Surrogate-model predictions

Crystal, Theory, Remark, Work of separation [J/m²]
P4/nmm LaCuOS(102) on Cmc21 Ca3Ti2O7(100), ML-estimated r2SCAN+rVV10, -, 1.15
CoSn2(110) (I4/mcm)/CaCd2Sb2(10-11) (P-3m1) interface, ML-estimated r2SCAN+rVV10, this method failed a lab check: work of separation, 0.94
Re(0001) (P63/mmc)/RbAlF4(001) (P4/mbm) interface, ML-estimated r2SCAN+rVV10, this method failed a lab check: work of separation, 0.21
SrHg(100) (Pm-3m)/AlWO4(20-1) (C2/m) interface, ML-estimated r2SCAN+rVV10, this method failed a lab check: work of separation, 2.33
MoP(10-10) (P-6m2)/Ta4AlC3(0001) (P63/mmc) interface, ML-estimated r2SCAN+rVV10, -, 4.27
Gd2BiO2(101) (I4/mmm)/MoB2(01-12) (R-3m) interface, ML-estimated r2SCAN+rVV10, -, 2.33
NbP(101) (I41md)/Pt3Te4(0001) (R-3m) interface, ML-estimated r2SCAN+rVV10, -, 1.15
FeSn(10-10) (P6/mmm)/HfO2(100) (P42/nmc) interface, ML-estimated r2SCAN+rVV10, this method failed a lab check: work of separation, 0.77
CuInS2(101) (I-42d)/Ba2ZnSb2(010) (Ibam) interface, ML-estimated r2SCAN+rVV10, -, 0.83
interface between Zr(0001) and TaSi2(11−21), ML-estimated r2SCAN+rVV10, "this method has passed no lab check, and failed one on pairs that react", 4.11
Au(100) (Fm-3m)/Rb2PtC2(11-20) (P-3m1) interface, ML-estimated r2SCAN+rVV10, this method failed a lab check: work of separation, 1.16
BiSe2(100) (C2/m)/BeS(110) (F-43m) interface, ML-estimated r2SCAN+rVV10, -, 0.43
P63/mmc Zr3Al3C5(0001) on P63/mmc Be(10-11), ML-estimated r2SCAN+rVV10, -, 2.27
ZrO2(100) (P42/nmc)/GaN(10-10) (P63mc) interface, ML-estimated r2SCAN+rVV10, -, 2.13
Y5Si3(10-10) (P63/mcm)/TaO2(100) (P42/mnm) interface, ML-estimated r2SCAN+rVV10, -, 2.2
NiS(11-20) (R3m)/HfW2(100) (Fd-3m) interface, ML-estimated r2SCAN+rVV10, -, 4.42
P63/mmc C(0001) on P-3m1 Mg3Sb2(10-11), ML-estimated r2SCAN+rVV10, this method failed a lab check: work of separation, 0.3
ZrSi(001) (Cmcm)/Ag(111) (Fm-3m) interface, ML-estimated r2SCAN+rVV10, -, 2.15
Ir(001) on NbB(111) (CrB structure), ML-estimated r2SCAN+rVV10, "this method has passed no lab check, and failed one on pairs that react", 6.12
ZrRu(110) (Pm-3m)/BaCl2(001) (Pnma) interface, ML-estimated r2SCAN+rVV10, this method failed a lab check: work of separation, 0.88
I41md TaP(001) on Pm-3m CoAl(110), ML-estimated r2SCAN+rVV10, -, 4.63
Rh2S3(100) (Pbcn)/CsBr(110) (Pm-3m) interface, ML-estimated r2SCAN+rVV10, -, 0.44
P4/mmm MnPt(101) on I4/mmm TaNi2(001), ML-estimated r2SCAN+rVV10, -, 3.9
ZnPdF6(01-12) (R-3)/Ca3VN3(100) (Cmcm) interface, ML-estimated r2SCAN+rVV10, -, 4.81
CoAl(100) (Pm-3m)/IrGe(001) (Pnma) interface, ML-estimated r2SCAN+rVV10, -, 4.38
InTe(100) (Fm-3m)/GaP(100) (F-43m) interface, ML-estimated r2SCAN+rVV10, this method failed a lab check: work of separation, 0.95
ZnS(0001)A (P63mc) [4H polytype]/Sr3GaN3(0001) (P63/m) interface, ML-estimated r2SCAN+rVV10, -, 0.84
ThP(100) (Fm-3m)/Ru(10-10) (P63/mmc) interface, ML-estimated r2SCAN+rVV10, -, 3.97
Pd(110) (Fm-3m)/GaSb(110) (F-43m) interface, ML-estimated r2SCAN+rVV10, this method failed a lab check: work of separation, 2.88
SeO2(100) (P42/mbc)/ZrSe3(001) (P21/m) interface, ML-estimated r2SCAN+rVV10, -, 0.15
LaLuO3(100) (Pnma)/Sr2Nb2O7(010) (Cmc21) interface, ML-estimated r2SCAN+rVV10, -, 1.19
AgIn5Se8(001) (P-42m)/BaHfN2(001) (P4/nmm) interface, ML-estimated r2SCAN+rVV10, -, 0.82